Machine-learning estimates, not calculations

estimated r2SCAN+rVV10 predicts that I41md NbAs(001) on I4/mmm NbGa3(112) has a work of separation of 3.85 J m-2. estimated r2SCAN+rVV10 predicts that tetragonal MnIr(112)/orthorhombic perovskite YScO3(110) (remark: this method failed a lab check: work of separation) has a work of separation of 1.69 J m-2.